Estimated by a model fitted to DFT

Formula, Space group, Case, Method, Result
wurtzite GaN, -, fluorine atom occupying a nitrogen site paired with yttrium in place of one gallium atom, ML-estimated HSE06, neutral complex dissociation energy 0.8 eV
4H-SiC, P63mc, B substituting for C next to interstitial Li, ML-predicted HSE06, fixed-charge binding energy for B_C(0) + Li_i(+1) → B_C–Li_i(+1) 0.63 eV
α-Al2O3, R-3c, yttrium replacing an aluminum atom paired with a K_i interstitial, ML-estimated HSE06, Fermi-level-dependent binding energy at mid-gap 0.17 eV
polar orthorhombic HfO2, -, interstitial Cr next to interstitial Cr, surrogate HSE06, fixed-charge binding energy (q = -4) 0.21 eV
HfZrO4, Pc, "La replacing a Zr atom next to a Zr vacancy, an ordered alloy", estimated HSE06, complex binding energy for total charge 0 1.23 eV
wurtzite AlN, P63mc, complex of a Fe_Al substitution and Sn at an Al site, ML-predicted HSE06, fixed-charge binding energy for Fe_Al(-1) + Sn_Al(+1) → Fe_Al–Sn_Al(0) 0.65 eV
diamond cubic Si, -, Ni substituting for Si and As substituting for Si on neighbouring sites, estimated HSE06, "complex binding energy, As_Si(+1) + Ni_Si(-1) + e⁻ → As_Si–Ni_Si(-1) 0.86 eV"